Machine-learning estimates, not calculations

At the ML-HSE06 level, the La_Zr-K_i complex in zircon, ZrSiO4 shows a binding energy of the complex formed via La_Zr(-1) + K_i(+1) → La_Zr–K_i(0) of 0.49 eV.